Learned estimates of DFT results for known or invented materials (not first-principles results).

ML-DFT (r2SCAN) run on trigonal Ti₇C₅Cl₄ (space group P3̄m1, trigonal) finished: predicted band gap = 0.00 eV
ML-DFT (r2SCAN) run on (001) tetragonal TiAg₂Ir surface (space group P4/nmm, tetragonal) finished: surface energy = 0.91 J/m2
ML-DFT (r2SCAN) run on beta-cobalt metal, dilute La impurity finished: heat of solution from its element = 3.51 eV
ML-DFT (r2SCAN) run on (110) orthorhombic BaCoO₂ surface (space group Cmc2₁, orthorhombic) finished: ionization energy = 1.87 eV
ML-r2SCAN+rVV10 run on Fm-3m CoSi2(111) on Pnma LaRhO3(001) (remark: this method failed a lab check) finished: work of separation = 2.96 J/m²
ML-DFT (r2SCAN) run on (100) cubic Cs₂HgTe surface (space group Fm3̄m, cubic) finished: surface energy = 0.18 J/m2
ML-r2SCAN+rVV10 with HSE06 band edges run on 1L-α-In₂Se₃ (octahedral In down) contacted by Fe(110) (remark: this method failed a lab check) finished: electron barrier = 0.01 eV
ML-DFT (r2SCAN) run on rhombohedral HfMoSi₂N₅ (space group R3m, rhombohedral) finished: bulk modulus = 110 GPa
ML-DFT (r2SCAN) run on 67Y₂O₃·33Ta₂O₅ glass (remark: a learned potential made the glass) finished: formation energy = -3.38 eV/atom
ML-r2SCAN+rVV10 run on ζ-Fe2N-type W₂C(111) with a Fe(110) overlayer (remark: this method failed a lab check) finished: work of separation = 4.03 J/m²
ML-DFT (r2SCAN) run on orthorhombic Fe₃Ru₃W₂C₄ (space group Pmn2₁, orthorhombic) finished: predicted band gap = 0.00 eV
ML-DFT (r2SCAN) run on orthorhombic La₃CoZn₂ (space group Pnma, orthorhombic) finished: predicted band gap = 0.00 eV
ML-r2SCAN with HSE06 band edges run on monoclinic YScCr₃O₁₂ (space group P2₁/c, monoclinic), chromium-on-yttrium antisite (Cr_Y) (remark: further charges may be stable) finished: transition level above valence band (+1/0) = 1.53 eV
ML-DFT (r2SCAN) run on CuSc3O6 (space group Imma), (013) surface finished: surface energy = 1.12 J/m2
ML-DFT (r2SCAN) run on monoclinic AgIn₃Se₅ (space group Cm, monoclinic) finished: electronic permittivity by r2SCAN = 7.99
ML-r2SCAN+rVV10 run on TaO₂(110)/Ge₂As₂Te₅(0001) (remark: this method failed a lab check) finished: work of separation = 0.51 J/m²
an ML model of a dielectric-dependent hybrid+SOC run on interface of Na₀.₅K₀.₅TaO₃ with Pb₀.₅Sr₀.₅TiO₃, pseudomorphic on Ba₀.₅Ca₀.₅HfO₃(001) (remark: this method failed a lab check) finished: hole barrier from the first layer into the second = -0.80 eV
ML-DFT (r2SCAN) run on orthorhombic Sr₃PdCu₃ (space group Cmcm, orthorhombic) finished: bulk modulus = 41.8 GPa
ML-r2SCAN with HSE06's shift run on 87SiO₂·13TiO₂ glass (remark: a learned potential made the glass; this method failed a lab check) finished: predicted Tauc gap = 5.14 eV
ML-HSE06+SOC run on interface of In₀.₉₃₇₅Al₀.₀₆₂₅As₀.₃₇₅P₀.₆₂₅ with In₀.₅Al₀.₂₅Ga₀.₂₅As₀.₃₁₂₅P₀.₆₈₇₅, pseudomorphic on InP(001) (remark: this method failed a lab check) finished: electron barrier from the first layer into the second = 0.35 eV
an ML model of a dielectric-dependent hybrid+SOC run on interface of KSbO₃ with NaSbO₃, pseudomorphic on LaScO₃(001) (remark: this method failed a lab check) finished: electron barrier from the first layer into the second = 1.00 eV
ML-DFT (r2SCAN) run on CaMg2AsP (space group P3m1), (11-20) surface finished: ionization energy = 4.38 eV
ML-r2SCAN+rVV10 run on hexagonal K₆InTe₄H (space group P6₃mc, hexagonal) (remark: without LO-TO splitting) finished: top optical phonon = 1026 cm-1
ML-DFT (r2SCAN) run on hexagonal U₂Fe₂Te (space group P6₃/mmc, hexagonal) finished: shear modulus = 35.0 GPa